Ni6Ga2O9 (P-31m, No. 162) by ML-r2SCAN+U => spontaneous magnetization 0.001 T
LaCr3Bi2AuBr9 (Cm) by ML-DFT (r2SCAN) => elastic stiffness constant C66 9.6 GPa
TiPdO4 (I4_1md, No. 109) by ML-DFT (r2SCAN) => electronic dipole polarizability 11.6 Å³ per formula unit
C3H5NO2SeZn (P212121) by ML-r2SCAN+rVV10 => estimated hydrostatic deformation potential of the lowest direct gap (dE/d ln V) -0.32 eV
AsCCu (Cmcm) by ML-DFT (r2SCAN) => Young modulus 86 GPa
RbNaSe3 (Cmc2_1, No. 36) by ML-r2SCAN+rVV10 => volume 29.4 Å^3/atom
CsYTa3InO11 (C2, No. 5) by ML-hybrid DFT (HSE06) => birefringence Δn 0.103
Sr8Zn4Sb4AsN3 (Pm), at 300 K by ML-r2SCAN+rVV10 => phonon frequency at which cumulative κ_lat reaches 90% of the total 110 cm-1